Neural-network predictions for real and hypothetical materials (not simulated directly):

Task: estimate the ML-r²SCAN+rVV10 result for amorphous Ge₃₃Sb₃₂Te₃₅ (remark: a learned potential made the glass).
Answer: Young's modulus E 31.3 GPa

Q: What does ML-r²SCAN+rVV10 give for amorphous Zr₀.₅₄Hf₀.₃₄Al₀.₁₂OxNy (N/(N+O) = 0.16) (remark: a learned potential made the glass)?
A: The Young's modulus E is 149 GPa.

Q: What does ML-r²SCAN+rVV10 give for amorphous Hf90Si7W3 oxynitride with 50% N (remark: a learned potential made the glass)?
A: The Young's modulus E is 163 GPa.

Task: estimate the ML-r²SCAN+rVV10 result for amorphous Te₀.₈₁B₀.₁₉O₁.₉₀₅ (remark: a learned potential made the glass).
Answer: Young's modulus E 46.0 GPa

Q: What does ML-r²SCAN+rVV10 give for amorphous Si₀.₅W₀.₃₁Al₀.₁₉OxNy (N/(N+O) = 0.32) (remark: a learned potential made the glass)?
A: The Young's modulus E is 108 GPa.

Q: What does ML-r²SCAN+rVV10 give for amorphous Al₀.₇₆Mg₀.₂₄OxNy (N/(N+O) = 0.13) (remark: a learned potential made the glass)?
A: The Young's modulus E is 154 GPa.

Q: What does ML-r²SCAN+rVV10 give for amorphous Si₀.₈Al₀.₁₂B₀.₀₈OxNy (N/(N+O) = 0.45) (remark: a learned potential made the glass)?
A: The Young's modulus E is 147 GPa.

Task: estimate the ML-r²SCAN+rVV10 result for amorphous SiO₂-La₂O₃-B₂O₃ (15.8 mol% La₂O₃ and 10.8 mol% B₂O₃, balance SiO₂) (remark: a learned potential made the glass).
Answer: Young's modulus E 62 GPa

Q: What does ML-r²SCAN+rVV10 give for amorphous HfO₂-WO₃-Al₂O₃-SiO₂ (35.8 mol% WO₃, 9.5 mol% SiO₂ and 5.3 mol% Al₂O₃, balance HfO₂) (remark: a learned potential made the glass)?
A: The Young's modulus E is 74 GPa.

Task: estimate the ML-r²SCAN+rVV10 result for amorphous Si₀.₅₆Al₀.₄₄OxNy (N/(N+O) = 0.31) (remark: a learned potential made the glass).
Answer: Young's modulus E 149 GPa

Q: What does ML-r²SCAN give for B₉Fe₇₅Ni₇P₉ glass (remark: a learned potential made the glass; the modulus is about 15% above a fully relaxed glass's)?
A: The Young's modulus E is 150 GPa.

Q: What does ML-r²SCAN+rVV10 give for amorphous Ga₀.₈₇Sn₀.₀₇Zn₀.₀₆O₁.₅₀₅ (remark: a learned potential made the glass)?
A: The Young's modulus E is 119 GPa.

Task: estimate the ML-r²SCAN+rVV10 result for amorphous Ge₃₇Si₅₀Te₁₃ (remark: a learned potential made the glass).
Answer: Young's modulus E 78 GPa

Task: estimate the ML-r²SCAN+rVV10 result for amorphous P₂O₅-ZnO-TiO₂ (32.5 mol% P₂O₅ and 15.9 mol% TiO₂, balance ZnO) (remark: a learned potential made the glass).
Answer: Young's modulus E 65 GPa

Task: estimate the ML-r²SCAN+rVV10 result for amorphous H38B52O10 at 3.077 g/cm³ (remark: a learned potential made the glass).
Answer: Young's modulus E 528 GPa

Q: What does ML-r²SCAN+rVV10 give for amorphous As₁₁Ge₄₃La₄₂Sb₄ (remark: a learned potential made the glass)?
A: The Young's modulus E is 53 GPa.

Q: What does ML-r²SCAN+rVV10 give for amorphous P₀.₃₅Zr₀.₂₆Ti₀.₂₁Hf₀.₁₈OxNy (N/(N+O) = 0.31) (remark: a learned potential made the glass)?
A: The Young's modulus E is 124 GPa.

Task: estimate the ML-r²SCAN+rVV10 result for amorphous Pb₃₇Sb₃₅Se₁₇Te₁₁ (remark: a learned potential made the glass).
Answer: Young's modulus E 27.4 GPa

Task: estimate the ML-r²SCAN+rVV10 result for amorphous Sc40Si33Nb16N11 oxide (remark: a learned potential made the glass).
Answer: Young's modulus E 90 GPa

Task: estimate the ML-r²SCAN+rVV10 result for amorphous Al₀.₅₇Ba₀.₂₄Hf₀.₁₃La₀.₀₆OxNy (N/(N+O) = 0.22) (remark: a learned potential made the glass).
Answer: Young's modulus E 94 GPa

Task: estimate the ML-r²SCAN+rVV10 result for amorphous Ge₁₇Se₆₉Sn₁₄ (remark: a learned potential made the glass).
Answer: Young's modulus E 16.9 GPa

Q: What does ML-r²SCAN give for B₁₁Cu₂₂Ti₆₇ glass (remark: a learned potential made the glass; the modulus is about 15% above a fully relaxed glass's)?
A: The Young's modulus E is 107 GPa.

Task: estimate the ML-r²SCAN+rVV10 result for amorphous Zn₀.₅₉In₀.₃₂Sn₀.₀₉O₁.₂₅ (remark: a learned potential made the glass).
Answer: Young's modulus E 103 GPa

Task: estimate the ML-r²SCAN+rVV10 result for amorphous MgO/B₂O₃/Al₂O₃-doped SiO₂ (12.2 mol% MgO, 6.1 mol% B₂O₃ and 5 mol% Al₂O₃) (remark: a learned potential made the glass).
Answer: Young's modulus E 67 GPa